Rough figures, taken from calculations and perturbed at random

Formula	Space group	Case	Method	Remark	Result
alpha-alumina	-	complex of the H interstitial and Zr replacing Al	approximate HSE06	-	trap depth E_c − E_t (0/+2) 3.72 eV
3C-silicon carbide	F-43m	complex of a C monovacancy and O replacing C	approximate HSE06	-	pairing energy (Fermi level in the middle of the gap, > 0 is attractive) -0.32 eV
silicon-I	-	complex of the F interstitial and a Sn substitutional	approximate HSE06	-	pairing energy ((Sn(Si)–F(i))[+1] from Sn(Si)[0] + F(i)[+1], > 0 is attractive) -0.13 eV
α-calcium fluoride	-	Ca monovacancy	approximate HSE06	the host may rearrange around v_Ca(+1); a lower state of v_Ca(+1) may be missing; the host may rearrange around v_Ca(0)	donor ionization energy (0/+1) 8.61 eV
monoclinic hafnium oxide	P2_1/c	complex of Ti replacing Hf and S replacing O	approximate HSE06	S_O–Ti_Hf(+6) may not be converged; the host may rearrange around S_O–Ti_Hf(+6)	trap level E_t − E_v (+4/+6) 1.72 eV
rhombohedral yttrium oxyfluoride	-	H hopping between interstitial positions, singly negative	approximate r2SCAN	-	ΔE_m for 3D migration 1.34 eV
ordered Hf0.5Zr0.5O2	Pc	complex of Ti replacing Hf and Al replacing Zr, an ordered alloy	approximate HSE06	the host may rearrange around Al_Zr–Ti_Hf(+1)	pairing energy ((Al(Zr)–Ti(Hf))[+1] from Al(Zr)[0] + Ti(Hf)[+1], > 0 is attractive) 0.33 eV
c-indium oxide	-	complex of the H interstitial and F replacing O	approximate HSE06	-	pairing energy (Fermi level in the middle of the gap, > 0 is attractive) -0.41 eV
ordered zinc-blende Si0.5Ge0.5	-	vanadium hopping between interstitial positions, net charge 0, unpaired electrons: 1	approximate r2SCAN	If the spin changes on the way, to 5 unpaired electrons, the barrier in r2SCAN could be as low as 0.89 eV; If the spin changes on the way, to 5 unpaired electrons, the barrier in HSE06 could be as low as 0.68 eV; If the spin changes on the way, to 3 unpaired electrons, the barrier in r2SCAN could be as low as 1.07 eV; If the spin changes on the way, to 3 unpaired electrons, the barrier in HSE06 could be as low as 0.86 eV	ΔE_m for 3D migration 1.59 eV
2H-WS2	P63/mmc	vacancy of W next to a vacancy of W	approximate HSE06	the host may rearrange around v_W–v_W(-1)	acceptor ionization energy (-1/0) 0.4 eV
InGaZnO4	P2/m	Al on Zn's site next to a vacancy of O, an ordered alloy	approximate HSE06	-	pairing energy ((Al(Zn)–V(O))[+1] from Al(Zn)[+1] + V(O)[0], > 0 is attractive) -0.44 eV
beta-gallium oxide	C2/m	complex of Si replacing Ga and C replacing O	approximate HSE06	-	trap level E_t − E_v (0/+1) 3.06 eV
β-silicon nitride	-	complex of a Si monovacancy and C replacing Si	approximate HSE06	C_Si–v_Si(+1) can rearrange into a lower defect; the host may rearrange around C_Si–v_Si(+1); C_Si–v_Si can rearrange into a lower defect	trap level E_t − E_v (0/+1) 0.64 eV
Mo	Im-3m	Zn migration by the vacancy mechanism, bcc, on Mo's site, paired with a vacancy of Mo	approximate r2SCAN	-	ΔE_m for 3D migration 1.75 eV
α-gallium nitride	-	complex of Ca replacing Ga and C replacing Ga	approximate HSE06	-	pairing energy ((C(Ga)–Ca(Ga))[+1] from C(Ga)[+1] + Ca(Ga)[0], > 0 is attractive) 1.64 eV
cubic yttrium oxide	Ia-3	complex of Si replacing Y and Al replacing Y	approximate HSE06	the host may rearrange around Al_Y–Si_Y(+3)	pairing energy ((Al(Y)–Si(Y))[+3] from Al(Y)[+1] + Si(Y)[+2], > 0 is attractive) 0.56 eV